ML-hybrid DFT (HSE06) predicts that a (1 0 1)-oriented surface of barium aluminum nitride (Ba3Al2N4) (Pnma) (from the bulk band edges) has an ionization potential of 2.15 eV.